Approximate values from a learned model for materials that may not exist (not first-principles results).

| compound | space group | case | functional | specific surface energy [J/m²] |
|---|---|---|---|---|
| monoclinic Ag₂Sn₂Se₃ | P2₁/c, monoclinic | (110) slab | ML-r2SCAN+rVV10 | 0.38 |
| Cs3NpO2Cl4 | C2/c | (011) surface | ML-r2SCAN+rVV10 | 0.24 |
| orthorhombic PtRuAs₈F₂₄ | Cmm2, orthorhombic | (011) slab | ML-r2SCAN+rVV10 | 0.16 |
| FeSnSb | P4/mbm | (201) surface | ML-DFT (PBEsol) | 0.89 |